Estimates for ideal, clean interfaces

{"formula": "Pm-3m PdCu3(110) on Fm-3m SnF3(110)", "xc": "ML-predicted r2SCAN+rVV10", "remark": "this method failed a lab check: work of separation", "work of separation [J/m²]": 1.3}
{"formula": "fluorite-type nickel disilicide (111) covered by tetragonal zirconium trialuminide (001)", "xc": "ML-predicted r2SCAN+rVV10", "work of separation [J/m²]": 2.5}
{"formula": "Pt3Sn(111) on ZrO2-ended BaZrO3(001) (cubic perovskite structure)", "xc": "ML-predicted r2SCAN+rVV10", "remark": "this method failed a lab check: a work of adhesion's change between two substrates", "work of separation [J/m²]": 1.1}
{"formula": "I4/m Ti5Se4(100) on R-3m RbNdO2(0001)", "xc": "ML-predicted r2SCAN+rVV10", "remark": "this method failed a lab check: work of separation", "work of separation [J/m²]": 0.4}
{"formula": "tetragonal PdHg(101) covered by fcc lead(100)", "xc": "ML-predicted r2SCAN+rVV10", "work of separation [J/m²]": 1.5}
{"formula": "Im-3m Fe(100) on P4/mmm CoPt(001)", "xc": "ML-predicted r2SCAN+rVV10", "work of separation [J/m²]": 4.2}
{"formula": "hexagonal titanium diboride (0001) covered by hexagonal Hf5Ge3(10-10)", "xc": "ML-predicted r2SCAN+rVV10", "work of separation [J/m²]": 5.7}
{"formula": "Pbcn Mo2C(010) on Pnnm RuSb2(010)", "xc": "ML-predicted r2SCAN+rVV10", "remark": "this method failed a lab check: work of separation", "work of separation [J/m²]": 2.6}
{"formula": "tetragonal bismuth oxychloride (001) covered by trigonal BaMg2P2(0001)", "xc": "ML-predicted r2SCAN+rVV10", "work of separation [J/m²]": 0.5}
{"formula": "cubic indium phosphide (110) covered by CsCl-type PrHg(100)", "xc": "ML-predicted r2SCAN+rVV10", "remark": "this method failed a lab check: work of separation", "work of separation [J/m²]": 2.1}
{"formula": "cubic HfW2(111) covered by 1T-PdTe2(0001)", "xc": "ML-predicted r2SCAN+rVV10", "work of separation [J/m²]": 3.1}
{"formula": "cubic calcium(100) covered by orthorhombic Ti9Se2(010)", "xc": "ML-predicted r2SCAN+rVV10", "work of separation [J/m²]": 1.5}
{"formula": "potassium bromide (001) (rock salt structure) covered by CuPd(110)", "xc": "ML-predicted r2SCAN+rVV10", "remark": "this method failed a lab check: a work of adhesion's change between two substrates", "work of separation [J/m²]": 0.6}
{"formula": "ferroelectric orthorhombic hafnium oxide (100) covered by chalcopyrite CuBS2(101)", "xc": "ML-predicted r2SCAN+rVV10", "work of separation [J/m²]": 0.9}
{"formula": "tetragonal PZT 50/50 (110) [perovskite (100)] covered by pyrite-type palladium diarsenide (110)", "xc": "ML-predicted r2SCAN+rVV10", "remark": "this method failed a lab check: work of separation", "work of separation [J/m²]": 0.6}
{"formula": "CdSb-type zinc monoarsenide (010) covered by fcc aluminum(111)", "xc": "ML-predicted r2SCAN+rVV10", "remark": "this method failed a lab check: work of separation", "work of separation [J/m²]": 1.2}
{"formula": "hafnium nitride (001) (rock salt structure) covered by iridium(111)", "xc": "ML-predicted r2SCAN+rVV10", "remark": "this method has passed no lab check, and failed one on pairs that react", "work of separation [J/m²]": 4.4}
{"formula": "I-4 ZnIn2Te4(100) on Fm-3m LiF(100)", "xc": "ML-predicted r2SCAN+rVV10", "work of separation [J/m²]": 0.1}
{"formula": "cubic TmMg(100) covered by CsCl-type thorium monotelluride (100)", "xc": "ML-predicted r2SCAN+rVV10", "work of separation [J/m²]": 2.8}
{"formula": "P4132 Ta3Al2C(110) on P21/c HfO2(10-1)", "xc": "ML-predicted r2SCAN+rVV10", "remark": "this method failed a lab check: work of separation", "work of separation [J/m²]": 2.3}
{"formula": "Pm-3m ScRh3(110) on Pmc21 AlInN2(010) [wurtzite (10-10)]", "xc": "ML-predicted r2SCAN+rVV10", "remark": "this method failed a lab check: work of separation", "work of separation [J/m²]": 3.1}
{"formula": "cubic ScPt(110) covered by tetragonal Nb5Se4(100)", "xc": "ML-predicted r2SCAN+rVV10", "work of separation [J/m²]": 1.1}
{"formula": "α-BiNbO4(010) covered by Ruddlesden-Popper Ca3Ti2O7(110)", "xc": "ML-predicted r2SCAN+rVV10", "work of separation [J/m²]": 0.8}
{"formula": "orthorhombic titanium monosilicide (001) covered by cubic lanthanum tristannide (110)", "xc": "ML-predicted r2SCAN+rVV10", "work of separation [J/m²]": 2}
{"formula": "K(110) on Ni2Si(210) (Co2Si structure)", "xc": "ML-predicted r2SCAN+rVV10", "remark": "this method has passed no lab check, and failed one on pairs that react", "work of separation [J/m²]": 1.2}
{"formula": "Al(001) on NiSi2(110) (fluorite structure)", "xc": "ML-predicted r2SCAN+rVV10", "remark": "this method has passed no lab check, and failed one on pairs that react", "work of separation [J/m²]": 2.1}
{"formula": "P21/m HfSe3(001) on R-3 ZnPdF6(0001)", "xc": "ML-predicted r2SCAN+rVV10", "work of separation [J/m²]": 0.4}
{"formula": "bcc tungsten(100) covered by α-Ga(100)", "xc": "ML-predicted r2SCAN+rVV10", "work of separation [J/m²]": 4.1}
{"formula": "rhodium silicide (001) (FeSi structure) covered by molybdenum(110)", "xc": "ML-predicted r2SCAN+rVV10", "remark": "this method has passed no lab check, and failed one on pairs that react", "work of separation [J/m²]": 4.2}
{"formula": "cubic scandium fluoride (110) covered by hexagonal PtSn(10-10)", "xc": "ML-predicted r2SCAN+rVV10", "remark": "this method failed a lab check: work of separation", "work of separation [J/m²]": 0.4}
{"formula": "tetragonal silver gallium selenide (101) covered by orthorhombic PtGeSe(010)", "xc": "ML-predicted r2SCAN+rVV10", "work of separation [J/m²]": 0.7}
{"formula": "Fd-3m LuIr2(111) on P63/mmc Ti2GaN(10-11)", "xc": "ML-predicted r2SCAN+rVV10", "work of separation [J/m²]": 4}